Surrogate-model predictions

We ran ML-estimated r2SCAN+rVV10 on Ti2O(01-11) [P-3m1] with an In(101) [I4/mmm] overlayer and found that its interfacial work of separation is 2 J/m2.
We ran ML-estimated r2SCAN+rVV10 on Cu3TaTe4(100) [P-43m] with a Ba3In2O6(001) [I4/mmm] overlayer and found that its interfacial work of separation is 0.74 J/m2.